Machine-learning estimates, not calculations

Carbon on the zirconium site complexed with germanium on the zirconium site in monoclinic ZrO<sub>2</sub> (#14) was studied in ML-predicted HSE06, where its E<sub>b</sub> (positive means attraction) for C<sub>Zr</sub><sup>×</sup> + Ge<sub>Zr</sub>′′ ⇌ (C<sub>Zr</sub>-Ge<sub>Zr</sub>)′′ equals 0.99 eV.
Within ML-HSE06, iodine on the oxygen site complexed with manganese at an interstitial site in α-Al<sub>2</sub>O<sub>3</sub> is found to have an E<sub>b</sub> (positive means attraction) for E<sub>F</sub> at the CBM of 0.63 eV.
Fe on Al's site next to O on N's site in wurtzite AlN (P63mc) was studied in ML-predicted HSE06, where its E<sub>b</sub> (positive means attraction) for E<sub>F</sub> at the CBM equals 0.65 eV.
Cu on Hf's site next to In on Hf's site in HfSiO4 (I41/amd) was studied in surrogate HSE06, where its E<sub>b</sub> (positive means attraction) for Cu<sub>Hf</sub><sup>•</sup> + In<sub>Hf</sub><sup>×</sup> ⇌ (Cu<sub>Hf</sub>-In<sub>Hf</sub>)<sup>•</sup> equals 0.44 eV.
Within estimated HSE06, lithium on the gallium site complexed with a missing gallium atom in β-Ga<sub>2</sub>O<sub>3</sub> (#12) is found to have an E<sub>b</sub> (positive means attraction) for Li<sub>Ga</sub><sup>•</sup> + v<sub>Ga</sub><sup>•</sup> ⇌ (Li<sub>Ga</sub>-v<sub>Ga</sub>)<sup>••</sup> of 1.03 eV.
Lutetium on the hafnium site complexed with a missing hafnium atom in monoclinic HfO<sub>2</sub> was studied in estimated HSE06, where its E<sub>b</sub> (positive means attraction) for Lu<sub>Hf</sub>′ + v<sub>Hf</sub><sup>×</sup> ⇌ (Lu<sub>Hf</sub>-v<sub>Hf</sub>)′ equals 0.25 eV.
Within ML-predicted HSE06, sodium on the gallium site complexed with a missing oxygen atom in ZnGaInO<sub>4</sub> (#10) (ordered alloy structure) is found to have an E<sub>b</sub> (positive means attraction) for Na<sub>Ga</sub>′′ + v<sub>O</sub><sup>••</sup> ⇌ (Na<sub>Ga</sub>-v<sub>O</sub>)<sup>×</sup> of 1.99 eV.
Within estimated HSE06, a vacancy of C next to interstitial F in 4H-SiC (P63mc) is found to have an E<sub>b</sub> (positive means attraction) for E<sub>F</sub> at the VBM of 1.88 eV.
Lithium on the silicon site complexed with oxygen on the nitrogen site in beta-Si<sub>3</sub>N<sub>4</sub> (#176) was studied in ML-predicted HSE06, where its E<sub>b</sub> (positive means attraction) for neutral defects equals 5.42 eV.
A missing silicon atom complexed with potassium at an interstitial site in alpha-quartz SiO<sub>2</sub> was studied in ML-estimated HSE06, where its E<sub>b</sub> (positive means attraction) for v<sub>Si</sub>′′ + K<sub>i</sub><sup>•</sup> ⇌ (v<sub>Si</sub>-K<sub>i</sub>)′ equals 4.57 eV.
Sulfur on the phosphorus site complexed with chlorine at an interstitial site in 3C-GaP was studied in ML-predicted HSE06, where its E<sub>b</sub> (positive means attraction) for S<sub>P</sub><sup>•</sup> + Cl<sub>i</sub><sup>•</sup> ⇌ (S<sub>P</sub>-Cl<sub>i</sub>)<sup>••</sup> equals -0.24 eV.
Phosphorus on the molybdenum site complexed with strontium on the molybdenum site in 2H-MoS<sub>2</sub> was studied in ML-HSE06, where its E<sub>b</sub> (positive means attraction) for P<sub>Mo</sub>′ + Sr<sub>Mo</sub><sup>×</sup> ⇌ (P<sub>Mo</sub>-Sr<sub>Mo</sub>)′ equals 1.2 eV.
Within ML-estimated HSE06, a substitutional phosphorus impurity complexed with hydrogen at an interstitial site in c-Si is found to have an E<sub>b</sub> (positive means attraction) for neutral defects of 1.45 eV.
C on O's site next to C on Ti's site in rutile TiO2 (P42/mnm) was studied in ML-estimated HSE06, where its E<sub>b</sub> (positive means attraction) for neutral defects equals 2.46 eV.
Aluminum on the hafnium site complexed with indium on the hafnium site in ZrHfO<sub>4</sub> (#7) (ordered alloy structure) was studied in ML-estimated HSE06, where its E<sub>b</sub> (positive means attraction) for neutral defects equals 1.3 eV.
A missing oxygen atom complexed with manganese at an interstitial site in hexagonal La<sub>2</sub>O<sub>3</sub> was studied in ML-HSE06, where its E<sub>b</sub> (positive means attraction) for v<sub>O</sub><sup>••</sup> + Mn<sub>i</sub><sup>×</sup> ⇌ (v<sub>O</sub>-Mn<sub>i</sub>)<sup>••</sup> equals 0.65 eV.
Oxygen on the arsenic site complexed with lithium at an interstitial site in cubic GaAs was studied in surrogate HSE06, where its E<sub>b</sub> (positive means attraction) for O<sub>As</sub><sup>•</sup> + Li<sub>i</sub><sup>•</sup> ⇌ (O<sub>As</sub>-Li<sub>i</sub>)<sup>••</sup> equals -0.14 eV.
Aluminum on the tin site complexed with vanadium at an interstitial site in rutile SnO<sub>2</sub> was studied in ML-estimated HSE06, where its E<sub>b</sub> (positive means attraction) for neutral defects equals 3.12 eV.
Within ML-HSE06, molybdenum on the tungsten site complexed with tantalum on the tungsten site in 2H-WSe<sub>2</sub> is found to have an E<sub>b</sub> (positive means attraction) for E<sub>F</sub> at the VBM of -0.16 eV.
Within ML-estimated HSE06, indium on the magnesium site complexed with nickel at an interstitial site in periclase (MgO) is found to have an E<sub>b</sub> (positive means attraction) for E<sub>F</sub> at midgap of -0.49 eV.
Cobalt at an interstitial site complexed with fluorine at an interstitial site in GaSb-I was studied in ML-predicted HSE06, where its E<sub>b</sub> (positive means attraction) for neutral defects equals 1.22 eV.
Within ML-HSE06, a substitutional zinc impurity complexed with nitrogen at an interstitial site in diamond (C) is found to have an E<sub>b</sub> (positive means attraction) for Zn<sub>C</sub><sup>•</sup> + N<sub>i</sub><sup>•</sup> ⇌ (Zn<sub>C</sub>-N<sub>i</sub>)<sup>••</sup> of 3.16 eV.
Within ML-estimated HSE06, C on S's site next to interstitial Fe in 2H-WS2 (P63/mmc) is found to have an E<sub>b</sub> (positive means attraction) for E<sub>F</sub> at the CBM of 1.61 eV.
Within ML-HSE06, a missing nitrogen atom complexed with fluorine at an interstitial site in hexagonal BN is found to have an E<sub>b</sub> (positive means attraction) for E<sub>F</sub> at the VBM of 1.51 eV.